Within ML-DFT (r2SCAN), dilute-limit S incorporation in Pt is found to have an enthalpy of solution from the pure element of 1.76 eV.
Within ML-hybrid DFT (HSE06), Al vacancy in AlSbO4 in P-1 (remark: further charges may be stable) is found to have a (-1/0) acceptor level above the valence band of 1.69 eV.
MgSr₇W₈O₃₂ in No. 81 was studied in ML-r²SCAN, quasi-harmonic to first order, where its α_V/3 at 300 K (r2SCAN) equals 12.0 ×10⁻⁶ K⁻¹.
Within ML-r²SCAN+rVV10 and PBEsol+U, MnAsSe2Cl in Pnma is found to have a static ε_r of 19.7.
Within ML-DFT (r2SCAN), Al₃₂.₁Nb₅.₇O₆₂.₃ glass (remark: a learned potential made the glass) is found to have a DC dielectric constant of 10.7.
Within ML-r²SCAN+rVV10 with HSE06 band edges, the orthorhombic TlAgTe(001)/pyrochlore Gd₂Ti₂O₇(100) interface (remark: 4f levels left out) is found to have a valence band step from Gd₂Ti₂O₇ to TlAgTe of 2.89 eV.
Within ML-DFT (r2SCAN), a ScRh/β-Ga₂O₃(100) stack is found to have an interfacial energy γ of -2.76 J/m2.
Nb5Co4As4 in I4/m was studied in ML-DFT (r2SCAN), where its E_f equals -0.50 eV per atom.